Surrogate-model predictions

P21/c Ca3WO6(10-1) on P31c Si3N4(10-10) / surrogate r²SCAN+rVV10 / work of separation 3.43 J/m²
orthorhombic W2C(010) on a cubic LuRh2(111) substrate / surrogate r²SCAN+rVV10 / work of separation 4.79 J/m²
Pnma SrZnO2(001) on Pnma Ca3SiO(110) / surrogate r²SCAN+rVV10 / work of separation 1.38 J/m²
cubic NbC(100) on a cubic LuRh2(111) substrate / surrogate r²SCAN+rVV10 / work of separation 3.07 J/m²